Predictions of a model fitted to DFT for real and hypothetical materials (not simulated directly).

K3Mo4CNO14 (R3)
functional: ML-HSE
estimated energy band gap: 4.0 eV